Throughout this document, values are a machine-learned model's estimates of what the named functional would produce, not calculations or measurements. Some random noise has been added.

The ML-hybrid DFT (HSE06) value of the complex binding energy (neutral defects, energy cost of separating the pair) for a defect pair of iron replacing silicon and silver replacing silicon in zircon-type HfO4Si is 0.75 eV.
In this work, the relaxed separation energy per unit area for the sodium (110)-on-tin monoxide (001) interface carrying a sheet density of 1.0e15 Mn atoms per cm² (remark: this method failed a lab check: a work of adhesion's change between two substrates) at the ML-r2SCAN+rVV10 level is about 0.6 J m-2.
The ML-hybrid DFT (HSE06) prediction for the incremental interstitial binding energy of a single Mn interstitial held at a vacancy decorated with one S on adjacent substitutional sites in diamond cubic elemental silicon (remark: all defects neutral) is 3.1 eV.
This section concerns Na on Hf's site next to interstitial Pt in HfSiO4 (I41/amd), whose binding energy (positive if they attract) (between neutral defects) in ML-hybrid DFT (HSE06) is 8.2 eV.
Next is a hydrogen–silicon defect pair (H_S–Si_S) in 2H-tungsten(IV) sulfide, where ML-hybrid DFT (HSE06) puts the binding energy for neutral defects (energy released on pairing) at 0.8 eV.
With ML-DFT (r2SCAN), the work of separation after relaxation for platinum (001) on tungsten trioxide (010) with 12.6 Zr atoms per square nanometre between them (remark: not checked against measurements) is 3.0 J m-2.
At the ML-r2SCAN+rVV10 level, the interfacial work of separation for an interface holding 3.9 C atoms per square nanometre between ruthenium aluminide (110) and molybdenum monoboride (112) (remark: this method has passed no lab check, and failed one on pairs that react) is about 4.06 J m-2.
[ML-hybrid DFT (HSE06)] The incremental binding energy (separate cluster and interstitial minus the combined complex, all neutral) for the defect in α-germanium made by adding interstitial Ni to the Se3V complex is about 1.7 eV.
The entry for N on Si's site next to interstitial Ru in diamond cubic Si (Fd-3m) records the ML-hybrid DFT (HSE06) binding energy (positive if they attract) (between neutral defects) as about 1.9 eV.
The table lists the ML-hybrid DFT (HSE06) binding energy (positive if they attract) (between neutral defects) for the S(Si)–Li(Si) pair in zincblende Si0.5Ge0.5 (an ordered alloy) as about 2.1 eV.
ML-hybrid DFT (HSE06) predicts the Eb for neutral defects (positive = bound) for interstitial Cl paired with interstitial C in Si-I to be 1.2 eV.
Evaluating the interface segregation energy (lowest-energy interface site minus semiconductor bulk site) for an interface between a-Ga2O3 and Si3Ge (001) containing a single P atom replacing Si (remark: an idealized interface; a learned potential made the glass) with ML-DFT (r2SCAN) gives -1.1 eV.
With ML-hybrid DFT (HSE06), the pair binding energy (positive means attraction) for neutral pair from neutral constituents for a F–Pd defect pair (F_O–Pd_i) in hafnon (HfSiO4) is 0.6 eV.
As for an aluminum interstitial defect paired with a substitutional sulfur impurity at the oxygen site (Al_i–S_O) in o-HfO2 (Pca21, #29), the association energy for neutral defects (positive means attraction) with ML-hybrid DFT (HSE06) comes out at 0.7 eV.
If you need the association energy (positive if bound) for neutral pair from neutral constituents for Br on Si's site next to interstitial Au in zinc-blende SiGe (F-43m, an ordered alloy), ML-hybrid DFT (HSE06) gives about 2.1 eV.
The entry for an interstitial H atom at the interface that silicon (100) forms with Rh2Ge (Co2Si type) (remark: an idealized interface) records the ML-DFT (r2SCAN) interface segregation energy (referenced to the dopant inside the semiconductor, negative if the best interface site attracts it) as -1.4 eV.
